Surrogate-model predictions

At the ML-estimated r²SCAN+rVV10 level, Ba2ZnN2(001) with a HfN(100) overlayer (remark: this method failed a lab check: work of separation) shows a work of separation of 1.39 J/m².
According to ML-estimated r²SCAN+rVV10, Cmc21 Cs2S3(010) on Pm-3m KMgH3(100) has a work of separation of 0.43 J/m².
At the ML-estimated r²SCAN+rVV10 level, Nb2AlC(0001) with an YPt2(111) overlayer shows a work of separation of 4.97 J/m².
At the ML-estimated r²SCAN+rVV10 level, Ca(111)/Pd-terminated PdCoO2(0001) (remark: this method has passed no lab check, and failed one on pairs that react) shows a work of separation of 3.45 J/m².
According to ML-estimated r²SCAN+rVV10, NiSb2(101) with a TaB2(0001) overlayer has a work of separation of 3.07 J/m².
According to ML-estimated r²SCAN+rVV10, RuB2(001) with a Cu(100) overlayer has a work of separation of 3.24 J/m².
At the ML-estimated r²SCAN+rVV10 level, Fm-3m Yb(100) on I4/mmm WSi2(110) shows a work of separation of 2.62 J/m².
At the ML-estimated r²SCAN+rVV10 level, P6/mmm BaAg5(10-10) on I4/mmm In(101) shows a work of separation of 1.42 J/m².